crystal; symmetry; system; method; remark; energy of formation for net charge -1 with the electron chemical potential at the VBM [eV]
Bi2Ca4O; I4/mmm; H(i) defect, growth conditions most conducive to defect formation; ML-r²SCAN+rVV10 with HSE06 band edges; further charges may be stable; 1.87
chalcopyrite SnMgP2; -; P(Sn) defect, growth conditions most conducive to defect formation; ML-r²SCAN+rVV10 with HSE06 band edges; further charges may be stable; 3.63
NdCsSe2; P63/mmc; H(i) defect, growth conditions most conducive to defect formation; ML-r²SCAN with HSE06 band edges; further charges may be stable; 3.48
hafnium oxide; P-3m1; P(O) defect, growth conditions most conducive to defect formation; ML-r²SCAN+rVV10 with HSE06 band edges; further charges may be stable; 6.91
ZnCa2SeS2; P1; Zn(S) defect, growth conditions most conducive to defect formation; ML-r²SCAN with HSE06 band edges; further charges may be stable; 5.52
barium zinc niobate; P-3m1; Tb(Ba) defect, growth conditions most conducive to defect formation; ML-r²SCAN with HSE06 band edges; further charges may be stable; 6.41
GeSe3S; Pbcm; Sb on Ge's site, in the growth that favours it most; ML-r²SCAN+rVV10 with HSE06 band edges; further charges may be stable; 2.08
SrAg2SiS4; I222; Al on Si's site, in the growth that favours it most; ML-r²SCAN with HSE06 band edges; further charges may be stable; 0.09
sodium phosphide; P213; S(P) defect, growth conditions most conducive to defect formation; ML-r²SCAN with HSE06 band edges; further charges may be stable; 3.18
BiZnSr2Sb; Cmc21; Pt(Zn) defect, growth conditions most conducive to defect formation; ML-r²SCAN+rVV10 with HSE06 band edges; further charges may be stable; 1.61
P2S7; P21/c; O on S's site, in the growth that favours it most; ML-r²SCAN+rVV10 with HSE06 band edges; further charges may be stable; 3.36
SrBiBS4; C2/m; B vacancy, in the growth that favours it most; ML-r²SCAN with HSE06 band edges; further charges may be stable; 2.33